These calculated values have been blurred a little, so none is exact

{"formula": "m-ZrO2", "case": "Zr vacancy beside a vacant O site", "xc": "approximate HSE06", "transition level above valence band (-2/-3) [eV]": 4.66}
{"formula": "monoclinic HfO2", "case": "nearest-neighbour configuration of the H interstitial and one F atom in an interstitial position", "xc": "approximate HSE06", "remark": "F_i–H_i can rearrange into a lower defect", "0/-2 thermodynamic level (from VBM) [eV]": 4.48}
{"formula": "HfZrO4", "sg": "Pc", "case": "Y on the Hf sublattice adjacent to W at a site normally held by Hf, an ordered alloy", "xc": "approximate HSE06", "transition level above valence band (0/-1) [eV]": 3.65}
{"formula": "β-Ga2O3", "sg": "C2/m", "case": "C_O-Mg_Ga complex", "xc": "approximate HSE06", "remark": "the host may rearrange around C_O–Mg_Ga(+1)", "+1/0 level relative to the VBM [eV]": 3.22}
{"formula": "diamond cubic Si", "sg": "Fd-3m", "case": "S-on-Si substitution directly beside a single Si vacancy", "xc": "approximate HSE06", "remark": "at or just beyond a band edge in HSE06", "E(+2/+1) − E_VBM [eV]": 0.04}
{"formula": "4H-SiC", "sg": "P63mc", "case": "vanadium (V, which isn't a vacancy) on Si's site next to a vacancy of C", "xc": "approximate HSE06", "(0/+1) level relative to the valence band maximum [eV]": 1.6}